Properties predicted by machine learning (not simulated directly)

[ML-r²SCAN with HSE06 band edges] RuGa contact to O-terminated diamond(001) (remark: this method failed a lab check): n-type Schottky barrier height = 3.6 eV
[ML-DFT (PBEsol)] In2As (P6_3/mmc, #194): bulk modulus = 48 GPa
[ML-r2SCAN meta-GGA] amorphous HfSiO4 with a Zn3Be metal gate (remark: a learned potential made the glass): work of separation with slabs frozen at the interface geometry = 0.9 J/m2
[ML-r2SCAN meta-GGA] MgHfZrAg (P4mm, #99): ΔH_f = -0.1 eV/atom
[ML-r2SCAN meta-GGA] amorphous As74Ti26 oxide (remark: a learned potential made the glass): predicted gap with tail states = 3.1 eV
[ML-HSE06 + spin-orbit coupling] junction between GaAsP (P content 75%) and In0.4375Al0.125Ga0.4375P, (001) orientation, at the in-plane lattice constant of GaP (remark: this method failed a lab check): CBO (In0.4375Al0.125Ga0.4375P relative to GaAs0.25P0.75) = -0.2 eV
[ML-r²SCAN+rVV10 with HSE06 band edges] Bi2Al4O9(010) (Pbam) on an InGaO3(0001) (P6_3/mmc) substrate: VBO (Bi2Al4O9 relative to InGaO3) = 0.7 eV
[ML-r2SCAN meta-GGA] HfScGe (Pmm2, #25): predicted energy gap = 0.0 eV
[ML-r²SCAN with HSE06 band edges] Ge2Si (Cmcm), Al on Ge's site, in the growth that favours it most (remark: further charges may be stable): formation energy for E_F in the middle of the band gap = 0.2 eV
[ML-r²SCAN+rVV10] monolayer BiOBr on a PtTe electrode: unrelaxed interfacial cleavage energy = 0.2 J/m2
[ML-r²SCAN+rVV10] amorphous Hf46Mg42Te12 oxide (remark: a learned potential made the glass): ΔE_form = -3.1 eV/atom
[ML-r²SCAN+rVV10] CrSnS3 (R-3, #148): hole effective mass m_h* = 1.2 m_0